ML estimates for possibly hypothetical materials (not calculations)

ML-DFT-r2SCAN run on Cu2GeO3 (space group Cmc2_1, orthorhombic), temperature: 300 finished: isotope-pure κ_ph at T = 300 K, averaged over directions (BTE, r2SCAN) = 2.15 W m⁻¹ K⁻¹
ML-DFT-HSE06 run on Ag2ZnTb2Se5 (space group Cm, monoclinic), Se vacancy (remark: further charges may be stable; 4f levels left out) finished: (0/−1) acceptor level above the valence band = 1.68 eV
ML-DFT-r2SCAN run on Th7ZrO16 (space group P2/m) (remark: without LO-TO splitting) finished: highest optical phonon frequency at Γ = 645 cm-1
ML-HSE06 with spin–orbit coupling run on In0.25Ga0.75As0.3125Sb0.6875/GaAs1−xSbx (x = 0.9375), (001) orientation, at the in-plane lattice constant of In0.4375Al0.5625As (remark: this method failed a lab check) finished: valence band discontinuity ΔE_v (positive if higher in In0.25Ga0.75As0.3125Sb0.6875) = -0.12 eV